Properties predicted by machine learning for real and hypothetical materials.

When Immm LiC(101) on Fm-3m PbSe(110) is calculated with ML-r²SCAN+rVV10 with HSE06 band edges, the valence band discontinuity ΔE_v (positive if higher in LiC) is -2.63 eV.

When Tl2PtCl6(111) deposited on tetragonal PbTiO3(210) is calculated with ML-r²SCAN+rVV10 with HSE06 band edges, the valence band discontinuity ΔE_v (positive if higher in Tl2PtCl6) is -1.48 eV.